At the ML-r2SCAN+rVV10 level, the (110) face of Cu₃NbTe₅Cl₅ [No. 123] shows a workfunction of 5.25 eV.